Fd-3m LiGa(110) on P21/c LaTaO4(100), fit 3 / ML-r2SCAN+rVV10 with HSE06 band edges (remark: this method failed a lab check) / electron barrier 0.68 eV
HfGeO4(001) contacted by Pt(111) / ML-r2SCAN+rVV10 with HSE06 band edges (remark: this method failed a lab check) / electron barrier 2.35 eV